Learned estimates of DFT results for real and hypothetical materials (not first-principles results)

| Compound | Functional | Remark | Threshold-voltage change (ΔV<sub>TH</sub>) [V] |
|---|---|---|---|
| amorphous SiO<sub>2</sub>/HfO<sub>2</sub> interface modified by an oxide layer of 75 at.% Ti and 25 at.% V on a cation basis | ML-r2SCAN | a learned potential made the glass; this method failed a lab check; the HfO2 is largely crystalline | -0.172 |